Surrogate-model predictions

compound; symmetry; system; theory; remark; result
HfZrO4; Pc; Zr on Hf's site next to interstitial Co, an ordered alloy; surrogate HSE06; -; association energy (positive means attraction) for Zr_{Hf}^0 + Co_{i}^0 -> (Zr_{Hf}-Co_{i})^0 0.21 eV
monoclinic HfO2; P21/c; Mo on Hf's site next to Zr on Hf's site; estimated HSE06; -; association energy (positive means attraction) for Mo_{Hf}^- + Zr_{Hf}^0 -> (Mo_{Hf}-Zr_{Hf})^- -0.03 eV
β-Ga2O3; C2/m; Mo on Ga's site next to interstitial F; ML-estimated HSE06; -; association energy (positive means attraction) for Mo_{Ga}^0 + F_{i}^- -> (Mo_{Ga}-F_{i})^- 0.28 eV
tetragonal STO; -; barium substitutional on strontium neighboring a boron substitutional on titanium; ML-HSE06; -; association energy (positive means attraction) for neutral defects 0.06 eV
CuAu-I ordered As2GaIn; P-4m2, tetragonal; interstitial hydrogen neighboring an oxygen substitutional on arsenic, alloy in an ordered configuration; ML-HSE06; -; association energy (positive means attraction) for neutral defects 0.88 eV
CoSi2; Fm-3m; Ca migration by the vacancy mechanism, fluorite-type, on Co's site, paired with a vacancy of Co; ML-predicted r2SCAN; -; migration barrier 2.85 eV
4H-silicon carbide; -; carbon-site vacancy neighboring a tellurium substitutional on carbon; estimated HSE06; -; association energy (positive means attraction) for Te_{C}^2+ + V_{C}^+ -> (Te_{C}-V_{C})^3+ 0.68 eV
alpha-stannous oxide; -; tin-site vacancy neighboring a tungsten substitutional on tin; ML-estimated HSE06; -; association energy (positive means attraction) for neutral defects 2.28 eV
bulk 2H-tungsten disulphide; -; tantalum interstitial migration, charge state +3; ML-predicted r2SCAN; -; migration barrier 1.45 eV
silicon-I; -; interstitial vanadium neighboring interstitial copper; ML-predicted HSE06; shallow levels aren't counted; transition level ε(2+/+) measured from the VBM 0.48 eV
wurtzite ZnO; P63mc; P on O's site next to Sc on Zn's site; ML-HSE06; -; association energy (positive means attraction) for P_{O}^0 + Sc_{Zn}^+ -> (P_{O}-Sc_{Zn})^+ 0.03 eV
monoclinic zirconium dioxide; -; aluminum interstitial migration, charge state -1; surrogate HSE06; -; migration barrier 2.19 eV